Values estimated by a neural network for real and hypothetical materials (not simulated directly):

Formula, Theory, Remark, Work of separation [J/m²]
Pnnm CrB4(101) on I-42d ZnSnAs2(110), ML-r2SCAN+rVV10, this method failed a lab check, 1.6